In place of calculations or measurements, all entries below give a machine-learned model's estimate of what the named method would yield. Some random noise has been added.

In this work, the neutral complex binding energy for the nearest-neighbour configuration of a single Ta atom replacing Si and an interstitial vanadium atom in Si (Fd-3m) at the ML-estimated HSE06 level is about 1.6 eV.
Evaluating the relaxed work of separation (impurity left on the energetically preferred surface) for Pb(001)/tugarinovite-type WO2(111) with H at 13.7 atoms per nm² between film and substrate (remark: not checked against measurements) with ML-estimated r2SCAN gives 0.1 J/m2.
Going by ML-estimated r2SCAN, the segregation energy (minimum dopant energy over interface sites minus its energy within the semiconductor) for an interface between amorphous Al0.6Ti0.4O1.7 and Si(001) containing an interstitial Mo atom (remark: an idealized interface; a learned potential made the glass) should be -0.1 eV.
For the interfacial work of separation (both surfaces relaxed, impurity retained by the one that binds it more strongly) of Cu(111)/B-ended aluminium diboride-type ZrB2(0001) with a sheet density of 4.9e14 H atoms per cm² between film and substrate (remark: not checked against measurements), ML-estimated r2SCAN yields 1.93 J/m2.
For the In(101)/Hf-ended SrHfO3(101) (orthorhombic perovskite structure) junction incorporating 12.8 atoms/nm² of Al (remark: this method failed a lab check: a work of adhesion's change between two substrates), the relaxed film-substrate work of separation at the ML-estimated r2SCAN+rVV10 level of theory is 1.6 J/m².
The separation energy per unit area (after relaxation, impurity kept on the side that minimizes the energy) for Mo(110) on TaN(001) (rock salt structure) with 2.1e14 atoms/cm² of H trapped beneath the film (remark: this method has passed no lab check, and failed one on pairs that react), according to ML-estimated r2SCAN+rVV10, is 3.36 J/m².
Estimated neutral-interstitial binding energy for the defect in germanium made by adding the H interstitial to a monovacancy with one B substituted in its first shell (ML-estimated HSE06): 3.2 eV.
In the ML-estimated r2SCAN description of a single Cl interstitial placed at the amorphous Al2O3-on-Si3Ge(001) interface (remark: an idealized interface; a learned potential made the glass), the segregation energy (final minus initial energy as the dopant leaves the semiconductor interior for the best interface site) is -2.8 eV.
In the ML-estimated HSE06 description of the product of a single Mo interstitial falling into the V_O defect in HfO2 (P21/c), the neutral-pair binding energy is 1.86 eV.
Entry for a single P atom replacing Si at the interface between Zr3Ga2 and Si(001) (remark: an idealized interface): ML-estimated r2SCAN energy of segregation (dopant at the optimal interface site minus dopant in the semiconductor) = about -0.6 eV.
The work of separation that ML-estimated r2SCAN assigns to Pt(111)/wurtzite-type ZnO(11-20) with 9.2 atoms/nm² of Si between film and substrate (remark: not checked against measurements) is 1.7 J/m2.
The ML-estimated r2SCAN result for the segregation energy (minimum dopant energy over interface sites minus its energy within the semiconductor) of an interstitial Nb atom at the interface that SiGe(110) forms with TaB2 (remark: an idealized interface) is about -2.4 eV.
When interstitial O sitting between the amorphous Hf0.7Al0.3O1.59N0.18 film and the SiGe(001) surface (remark: an idealized interface; a learned potential made the glass) is treated with ML-estimated r2SCAN, the segregation energy per dopant atom is -0.5 eV.
Note that the ML-estimated HSE06 pair dissociation energy (energy needed to split the neutral pair into isolated neutral defects) for Zn occupying one Sr site and a single Fe interstitial on neighbouring sites in tetragonal SrTiO3 is 2.25 eV.
At the ML-estimated HSE06 level, the pairing energy (isolated neutral defects minus neutral pair, positive if bound) for a complex of a single Sr atom replacing Si and substitutional Zn at nearest-neighbour separation in silicon is about 1.8 eV.
Next is the first-neighbour pair formed by a single W interstitial and one O atom in an interstitial position in La2O3, where ML-estimated HSE06 puts the neutral binding energy (referenced to the two isolated neutral defects, positive if pairing is favoured) at 4.1 eV.
Result for an interface between VSi2 (CrSi2 type) and Ge(110) containing the Na_i defect (remark: an idealized interface), ML-estimated r2SCAN level, segregation energy per atom (most stable interface position minus a position inside the semiconductor): -1.4 eV.
Modelling the SV complex in silicon with the Sc interstitial attached with ML-estimated HSE06, one finds that the sequential binding energy (energy with which the preformed neutral cluster holds one further neutral interstitial) is 3.0 eV.
